Machine-learning estimates, not calculations

Calculations on Sn migration by the interstitial mechanism in GaSb (space group F-43m) (zinc-blende, charge +1) with ML-predicted r2SCAN yield a migration barrier of 1.01 eV.